Values estimated by a neural network for possibly hypothetical materials (not first-principles results):

crystal	symmetry	functional	(ρλ)_max (worst transport axis) [×10⁻¹⁶ Ω m²]
Sr2AlGa3	Fmmm	ML-r2SCAN meta-GGA	38
EuAgSb	P63/mmc, no. 194	ML-r2SCAN+rVV10	228
Ta5Tc6Mo	Cmmm, no. 65	ML-r2SCAN meta-GGA	17
Ba8NiPdAu2	P2/m	ML-r2SCAN meta-GGA	62
Mg2Al3Zn3Ni8	P3m1, no. 156	ML-r2SCAN meta-GGA	15
Ca2LaSnO	P4/mmm, no. 123	ML-r2SCAN meta-GGA	25
Mg5Pt2	P63/mmc, no. 194	ML-r2SCAN meta-GGA	18
La2Ga4Ni3Ag4Rh2	P1	ML-r2SCAN meta-GGA	27
LaRh2Al2	P4/nmm, no. 129	ML-r2SCAN meta-GGA	30
Al6In2W9C4	P-31m, no. 162	ML-r2SCAN meta-GGA	100
V2Fe2Co2SbSi	P-4m2, no. 115	ML-r2SCAN meta-GGA	28
La2GeBi5	Cmmm, no. 65	ML-r2SCAN+rVV10	16
Ti3CrIr12	P4/mmm	ML-r2SCAN meta-GGA	13
RuCuPdGa	Pmmm	ML-r2SCAN meta-GGA	14
Bi3Se	Pmm2	ML-r2SCAN+rVV10	14
O2Ti4Al3N3	C2/c, no. 15	ML-r2SCAN meta-GGA	79
SrYAg2	P4/mmm	ML-r2SCAN meta-GGA	15
RbSc3Ru2Sn	I4/mmm	ML-r2SCAN meta-GGA	101
Zr4TiIn3	P4/mmm, no. 123	ML-r2SCAN meta-GGA	44
AlFeCo5AgIr	Pc, no. 7	ML-r2SCAN meta-GGA	16
V3C2Sn	P63/mmc, no. 194	ML-r2SCAN meta-GGA	30
Hf2NbMg6	P6/mmm, no. 191	ML-r2SCAN meta-GGA	26
IrPd3As8	R-3	ML-r2SCAN meta-GGA	28
Ti8Ge3H4	P3m1, no. 156	ML-r2SCAN meta-GGA	30
Y2Au2Sn	Immm	ML-r2SCAN meta-GGA	24
BaCo12B6	R-3m, no. 166	ML-r2SCAN meta-GGA	23
RhPd14Zn	Amm2, no. 38	ML-r2SCAN meta-GGA	13
Mo2SbS2	P21/m	ML-r2SCAN meta-GGA	106
LuScSi	P63/mmc, no. 194	ML-r2SCAN meta-GGA	22
La2Ni2SbBi	P-6m2, no. 187	ML-r2SCAN meta-GGA	96
Mn7Ga7Mo11W	P321, no. 150	ML-r2SCAN meta-GGA	40
AgBi4Sb5Te2O3	I4/mmm, no. 139	ML-r2SCAN+rVV10	262